To the reader: each result here is what a machine-learned model estimates the named functional would give, not a calculation or measurement. Some random noise has been added.

The ML-predicted HSE06 result for the pair binding energy (energy of the isolated neutral defects minus that of the neutral pair) of W at an interstitial site and substitutional In on the Si site on neighbouring sites in SiGe, ordered as zinc blende (the real alloy is random) is 1.5 eV.
With ML-predicted HSE06, the association energy (energy released on pairing, with all species neutral) for Re on the Ge sublattice and a single H interstitial side by side in Ge (Fd-3m) is about 2.1 eV.
The pairing energy (isolated neutral defects minus neutral pair, positive if bound) obtained with ML-predicted HSE06 for As substituting for Si paired with one Ca atom in place of a host Si atom at nearest-neighbour distance in Si (Fd-3m) is 1.7 eV.
The ML-predicted HSE06 functional places the binding energy (energy released when two neutral defects form a neutral pair) for Cr substituting for Ge directly beside Se substituting for Si in SiGe (F-43m) at about 2.2 eV.
For germanium with the Fe_Ge substitutional defect sitting right next to substitutional Nb, ML-predicted HSE06 gives the neutral-pair binding energy as 1.87 eV.
Our ML-predicted HSE06 estimate of the interstitial binding energy (relative to the existing neutral cluster and a distant neutral interstitial, positive if bound) for Ge containing one H atom in an interstitial position attached to the dopant-decorated vacancy S2V is 2.1 eV.
What does ML-predicted HSE06 give for the pair binding energy of interstitial vanadium and vanadium at a site normally held by Si on neighbouring sites in Si (Fd-3m) (remark: all defects neutral)? about 2.1 eV.
The predicted pair binding energy (energy of the isolated neutral defects minus that of the neutral pair) for a single Sr atom replacing Si and a substitutional Ru atom side by side in Si, using ML-predicted HSE06, is about 2.15 eV.
System: the vacancy-dopant cluster InC3V in Ge; functional: ML-predicted HSE06; total binding energy (fully separated minus clustered, neutral charge states throughout): 1.16 eV.
For the pair dissociation energy (energy needed to split the neutral pair into isolated neutral defects) of one Co atom in place of a host Ge atom next to a single Zr interstitial in SiGe, ordered as zinc blende (the real alloy is random), ML-predicted HSE06 yields 2.5 eV.
As for Ge with substitutional As sitting right next to the Cl interstitial, the neutral-pair binding energy (positive when the pair is more stable than its separate neutral parts) with ML-predicted HSE06 comes out at 0.7 eV.
In ML-predicted HSE06, the pair binding energy (neutral charge states, negative if unbound) associated with a complex of Ca on a host lattice site and Mg on the Ge sublattice at nearest-neighbour separation in Ge (Fd-3m) is 2.0 eV.
For the O interstitial added to a single Ga3V defect in germanium, the trap binding energy (last interstitial only, all species neutral, positive if trapped) expected from ML-predicted HSE06 is about 3.3 eV.
